Surrogate-model predictions

{"compound": "4H-SiC", "system": "defect pair of a Ga atom occupying a Si lattice site and a Te atom occupying a C lattice site", "method": "estimated HSE", "binding energy (positive if they attract) (between neutral defects) [eV]": 3.01}
{"compound": "m-HfO2", "system": "defect pair of an interstitial Cu atom and an interstitial H atom", "method": "surrogate HSE", "binding energy (positive if they attract) (Cu_i(+1) + H_i(-1) → Cu_i–H_i(0)) [eV]": 0.84}